Approximate values: calculated results with some random noise added.

We consider Sn in W at 550 K, for which the approximate DFT (r2SCAN) GB segregation free energy is -1.8 eV.
At the approximate hybrid DFT (HSE06) level, the binding energy (energy released on pairing) for neutral pair from neutral constituents for a pair made of the O self-interstitial and a Zr-on-Hf substitution in Hf1 O2 (Pca21) is 0.10 eV.
When a pair made of the H interstitial and a La-on-Hf substitution in ferroelectric orthorhombic HfO2 is treated with approximate hybrid DFT (HSE06), the binding energy (energy released on pairing) for E_F = E_v + E_g/2 is about 0.35 eV.
With approximate r²SCAN+rVV10, the work of separation without relaxation for the Ag(110)/1L-ZrSe2 contact is 0.71 J/m^2.
If approximate r²SCAN with HSE06 band edges is used for a film of RhZr on Al2O3 (remark: a learned potential made the glass; doubtful), the resulting hole Schottky barrier is 4.4 eV.
Using approximate DFT (r2SCAN), we find that the interface segregation energy with respect to a bulk-like site in Si0.5Ge0.5 for Se_Ge or Se_Si at the Si0.5Ge0.5/Si(001) interface (at a coverage of 1.69 × 10¹⁴ atoms cm⁻²) (remark: the alloy is an ordered stand-in) is about -0.07 eV.
When the CaCl2(110) [Pnnm]/KSmS2(10-14) [R-3m] interface (remark: 4f levels left out) is treated with approximate r²SCAN+rVV10 with HSE06 band edges, the barrier height for holes going from CaCl2 to KSmS2 is -2.0 eV.
We consider a pair made of a Si-on-Y substitution and a Si-on-Y substitution in cubic Y2O3 (Ia-3), for which the approximate DFT (r2SCAN) binding energy (energy released on pairing) for Si_{Y} (q = +1) + Si_{Y} (q = +1) → (Si_{Y}-Si_{Y}) (q = +2) is about 0.31 eV.
Entry for a pair made of the H interstitial and a S-on-P substitution in zinc-blende GaP (F-43m): approximate DFT (r2SCAN) metastable (2+/+) defect level above the top of the valence band = about 1.15 eV.
The approximate r²SCAN+rVV10 work of separation without relaxation for monolayer MoSe2 on Cd(0001) is about 0.41 J/m^2.
For a pair made of a Fe-on-Ga substitution and a C-on-N substitution in hexagonal GaN (remark: C_N–Fe_Ga(+3) has rearranged away from the named sites), the (3+/0) defect level above the top of the valence band at the approximate DFT (r2SCAN) level of theory is about -0.44 eV.
With approximate r²SCAN+rVV10 with HSE06 band edges, the barrier height for holes going from GaSe to WSi2N4 for 1L-WSi2N4/1L-GaSe (remark: this method failed a lab check: barrier for holes) is about -0.8 eV.
Density functional theory with approximate DFT (r2SCAN) puts the upper limit of the migration energy within the (2 0 -1) plane for diffusion of interstitial Co in θ-Al2O3 (C2/m, net charge 0, unpaired electrons: 1) at 1.9 eV.
Based on approximate hybrid DFT (HSE06), the (2+/0) defect level below the bottom of the conduction band for a pair made of the H interstitial and substitutional Bi in diamond cubic Si (remark: at or just beyond a band edge in HSE06) is estimated at about 0.93 eV.
In the approximate r²SCAN+rVV10 with HSE06 band edges description of 1L-WSi2N4/1L-SbI3, the barrier height for electrons going from SbI3 to WSi2N4 is about 1.62 eV.
[approximate DFT (r2SCAN)] The 3D migration barrier for Va_{Ga}-mediated Ti_{Ga} diffusion in zinc-blende GaSb (F-43m, doubly negative) is 1.69 eV.
